Estimated by a model fitted to DFT

| crystal | method | remark | interfacial work of separation [J/m²] |
|---|---|---|---|
| I4/mmm In(001) on P4/nmm LaSF(001) | estimated r²SCAN+rVV10 | this method failed a lab check: work of separation | 0.48 |
| monoclinic Cu₂SiS₃(010) covered by cubic Au(100) | estimated r²SCAN+rVV10 | this method failed a lab check: work of separation | 1.14 |
| P-3m1 Mg3Sb2(0001) on Fm-3m Tl2PtCl6(111) | estimated r²SCAN+rVV10 | - | 0.81 |
| P63/mmc Lu(0001) on P63/mmc Tc(10-10) | estimated r²SCAN+rVV10 | - | 4.12 |
| cubic KZnF₃(110) covered by cubic YB₆(110) | estimated r²SCAN+rVV10 | this method failed a lab check: work of separation | 1.46 |
| Cmcm Pd3S(110) on P4/nmm TaMoN(001) | estimated r²SCAN+rVV10 | - | 1.9 |
| cubic CsPbCl₃(100) covered by tetragonal InGaAs₂(001) [zincblende (100)] | estimated r²SCAN+rVV10 | - | 0.67 |
| tetragonal CaHBr(001) covered by hexagonal Mg(0001) | estimated r²SCAN+rVV10 | this method failed a lab check: work of separation | 0.12 |
| tetragonal Mn₂Au(001) covered by orthorhombic PtSi(101) | estimated r²SCAN+rVV10 | - | 3.24 |
| Cmcm CaAg(111) on P42/nmc HfO2(101) | estimated r²SCAN+rVV10 | this method failed a lab check: work of separation | 1.13 |
| orthorhombic Cs₂S(001) covered by orthorhombic Bi₂GeO₅(110) | estimated r²SCAN+rVV10 | - | 1 |
| orthorhombic SrCaGe(100) covered by cubic NiSi₂(111) | estimated r²SCAN+rVV10 | this method failed a lab check: work of separation | 1.21 |